Neither calculated nor measured, every value below is a machine-learned model's estimate of what the named method would find. Some random noise has been added.

The ML-predicted HSE06 prediction for the complex binding energy for neutral defects (positive means attraction) of the Ru-N pair (Ru_{i}–N_{i}) in 2H-tungsten(IV) sulfide (#194) is about 1.8 eV.
The association energy for neutral pair from neutral constituents (energy released on pairing) for a complex of the Ag interstitial and the B interstitial (Agᵢ–Bᵢ) in gallium arsenide, according to ML-predicted HSE06, is 1.10 eV.
Checked the ML-predicted r2SCAN work of separation after relaxation for Sn(100) bonded to Pd₂Si(10-11) with 9.4 O atoms per square nanometre in between (remark: not checked against measurements) and got 1.33 J/m².
The association energy (> 0 is attractive) for neutral pair from neutral constituents obtained with ML-predicted HSE06 for As on S's site next to interstitial vanadium in 2H-MoS2 (P63/mmc) is about 1.76 eV.
